Machine-learning estimates, not calculations

Crystal & Space group & System & Functional & Remark & Result \\
\hline
low quartz (silicon dioxide) & - & defect pair of a Ga dopant on a Si site and a Zn dopant on a Si site & estimated DFT-HSE06 & - & binding energy of the complex ($\mathrm{Ga_{Si}}^{0}$ + $\mathrm{Zn_{Si}}^{+}$ ⇌ ($\mathrm{Ga_{Si}}$–$\mathrm{Zn_{Si}}$)$^{+}$, isolated defects minus complex) 1.12 eV \\
rhombohedral LAO & - & interstitial Be diffusion, q = +2 & ML-predicted DFT-r2SCAN & - & migration barrier 1.46 eV \\
HfZrO4 & Pc & P on Zr's site next to interstitial H, an ordered alloy & ML-predicted DFT-HSE06 & - & binding energy of the complex ($\mathrm{P_{Zr}}^{+}$ + $\mathrm{H_{i}}^{+}$ ⇌ ($\mathrm{P_{Zr}}$–$\mathrm{H_{i}}$)$^{2+}$, isolated defects minus complex) 0.58 eV \\
diamond cubic Si & Fd-3m & F on Si's site next to interstitial vanadium (V, which isn't a vacancy) & estimated DFT-HSE06 & shallow levels aren't counted & (+/2+) double donor level above the valence band 0.08 eV \\
wurtzite aluminum nitride & P6$_3$mc, #186 & defect pair of a Fe dopant on an Al site and a Mo dopant on an Al site & ML-predicted DFT-HSE06 & shallow levels aren't counted & (2+/3+) triple donor level below the conduction band 4.83 eV \\
monoclinic hafnia & - & defect pair of antisite O on the Hf sublattice and a Ni interstitial defect & ML-predicted DFT-HSE06 & shallow levels aren't counted & (0/+) donor level below the conduction band 3.19 eV \\
cuprite copper(I) oxide & - & interstitial Ga diffusion, q = +3 & ML-predicted DFT-r2SCAN & - & migration barrier 0.56 eV \\
β-Ga2O3 & C2/m & Mo on Ga's site next to Sc on Ga's site & ML-predicted DFT-HSE06 & - & binding energy of the complex (neutral pair from neutral constituents, isolated defects minus complex) 0.05 eV \\
bixbyite indium(III) oxide & - & defect pair of a Be dopant on an In site and a Zr dopant on an In site & ML-predicted DFT-HSE06 & - & binding energy of the complex ($\mathrm{Be_{In}}^{0}$ + $\mathrm{Zr_{In}}^{+}$ ⇌ ($\mathrm{Be_{In}}$–$\mathrm{Zr_{In}}$)$^{+}$, isolated defects minus complex) 0.2 eV \\
4H-silicon carbide & P6$_3$mc, #186 & defect pair of an Al dopant on a Si site and a F dopant on a C site & estimated DFT-HSE06 & - & binding energy of the complex ($\mathrm{Al_{Si}}^{-}$ + $\mathrm{F_{C}}^{+}$ ⇌ ($\mathrm{Al_{Si}}$–$\mathrm{F_{C}}$)$^{0}$, isolated defects minus complex) 1.39 eV \\
zinc-blende ZnSe & - & $\mathrm{V_{Zn}}$-mediated $\mathrm{Sn_{Zn}}$ diffusion, q = 0 & ML-predicted DFT-r2SCAN & - & migration barrier 1.68 eV \\
rutile TiO2 & P42/mnm & F on O's site next to interstitial Co & ML-DFT-HSE06 & - & binding energy of the complex ($\mathrm{F_{O}}^{+}$ + $\mathrm{Co_{i}}^{2+}$ ⇌ ($\mathrm{F_{O}}$–$\mathrm{Co_{i}}$)$^{3+}$, isolated defects minus complex) -0.09 eV \\
zinc-blende SiGe & F-43m & O on Si's site next to interstitial O, an ordered alloy & ML-DFT-HSE06 & shallow levels aren't counted & (2-/-) double acceptor level above the valence band 1.02 eV \\
zircon-type ZrSiO$_4$ & - & defect pair of a F dopant on an O site and a vanadium interstitial defect & estimated DFT-HSE06 & - & binding energy of the complex ($\mathrm{F_{O}}^{+}$ + $\mathrm{vanadium_{i}}^{+}$ ⇌ ($\mathrm{F_{O}}$–$\mathrm{vanadium_{i}}$)$^{2+}$, isolated defects minus complex) -0.09 eV \\
hexagonal lanthana & - & defect pair of a C dopant on a La site and interstitial La & estimated DFT-HSE06 & shallow levels aren't counted & (4-/3-) transition level above the valence band 4.67 eV \\
cubic calcium fluoride & - & defect pair of a Ba dopant on a Ca site and a Sn dopant on a Ca site & ML-predicted DFT-HSE06 & shallow levels aren't counted & (2-/-) double acceptor level above the valence band 8.32 eV \\